Estimated by a model fitted to DFT

Compound, Symmetry, System, Functional, Result
bcc Nb, -, Cr_Nb bound to a nearest-neighbour Nb vacancy, ML-r2SCAN, activation energy for migration 1.02 eV
θ-Al2O3, -, vacancy-mediated Cd_Al (V_Al partner) in charge state -4, surrogate HSE06, activation energy for migration 2.43 eV
zinc-blende ZnS, -, Ge_i in charge state +2, ML-predicted r2SCAN, activation energy for migration 0.89 eV
ZnTe, F-43m, "Ta migration by the vacancy mechanism, zinc-blende, on Zn's site, paired with a vacancy of Zn, charge -2", ML-estimated r2SCAN, migration energy 1.45 eV
TiO2, P42/mnm, "migration of interstitial aluminum, rutile, charge +1", ML-estimated HSE06, long-range migration barrier 1.26 eV
rock-salt MgO, -, interstitial Nb atom with charge 0, surrogate HSE06, rate-limiting migration barrier 1.09 eV
SnO, P4/nmm, "vacancy-mediated carbon diffusion, tetragonal, on O's site, paired with a vacancy of O, charge 0", surrogate r2SCAN, rate-limiting migration barrier 1.5 eV
"zircon, ZrSiO4", -, Ta in interstitial configuration in the +5 charge state, ML-r2SCAN, migration barrier 1.14 eV
BAs, F-43m, "interstitially diffusing Br, q = -1, zinc-blende", estimated r2SCAN, activation energy for migration 1.48 eV
ZrO2, P42/nmc, "vacancy-mediated I diffusion, tetragonal, on O's site, paired with a vacancy of O, charge +3", ML-predicted r2SCAN, kinetic barrier to long-range diffusion 2.21 eV
WSe2, P63/mmc, "migration of interstitial S, bulk 2H, charge +2", ML-r2SCAN, energy barrier for diffusion (excluding formation) 1.09 eV
SiC, -, "Ti on C moving with a neighbouring V_C, q = -1, 3C", ML-predicted r2SCAN, diffusion barrier 4.35 eV
HfSiO4, I41/amd, "Se on the O site paired with a O vacancy [0], zircon-type", ML-estimated HSE06, migration barrier 4.37 eV
bixbyite Y2O3, -, "interstitial Co atoms, q = +2", estimated HSE06, migration enthalpy 1.22 eV
Ir, Fm-3m, "B substituting Ir and migrating via a Ir vacancy, fcc", ML-r2SCAN, migration enthalpy 1.56 eV
YOF, R-3m, "mobile interstitial Te with charge -2, rhombohedral", ML-predicted r2SCAN, long-range migration barrier 1.63 eV
CaF2, Fm-3m, "mobile interstitial Pt with charge +2, fluorite-type", ML-r2SCAN, migration barrier 2.17 eV
In2O3, Ia-3, "strontium migration by the interstitial mechanism, bixbyite, charge +2", ML-predicted HSE06, long-range migration barrier 1.59 eV
bulk 2H-WS2, -, interstitially diffusing Cl in the -1 charge state, estimated r2SCAN, hopping barrier for long-range diffusion 0.96 eV
GaP, F-43m, "Co interstitial carrying total charge 0, zinc-blende", surrogate HSE06, hopping barrier for long-range diffusion 0.39 eV
fcc Al, -, substitutional H on the Al sublattice diffusing with a Al vacancy, ML-r2SCAN, migration barrier 0.74 eV
Ga2O3, C2/m, "Nb(i)^+5, β-phase", ML-r2SCAN, activation energy for migration 1.63 eV
rutile GeO2, -, +1 state of Br interstitial, ML-estimated r2SCAN, migration barrier 0.62 eV
HfO2, P21/c, "+2 state of the Fe interstitial, monoclinic", ML-r2SCAN, hopping barrier for long-range diffusion 3.45 eV
rock-salt ZrN, -, Mg_Zr bound to a nearest-neighbour Zr vacancy, ML-r2SCAN, migration barrier 3.73 eV
cuprite Cu2O, -, 0 state of diffusing W interstitials, ML-predicted HSE06, migration enthalpy 1.1 eV
GaAs, F-43m, "migration of interstitial tantalum, zinc-blende, charge +2", ML-r2SCAN, diffusion barrier 1.84 eV
bulk 2H-moly disulfide, P63/mmc, "vanadium hopping between interstitial positions, q=+1", ML-r2SCAN meta-GGA, migration barrier 1.06 eV
AlAs, -, "diffusing O interstitials carrying total charge 0, zinc-blende", surrogate r2SCAN, migration barrier 2.11 eV
C, -, "+1 state of Re interstitial, diamond-cubic", ML-predicted HSE06, activation energy for migration 4.02 eV
YF3, -, "Sb(i)(+5), orthorhombic", ML-estimated r2SCAN, migration barrier 2.48 eV
zinc-blende GaSb, -, interstitial La atom in charge state +3, surrogate r2SCAN, hopping barrier for long-range diffusion 1.35 eV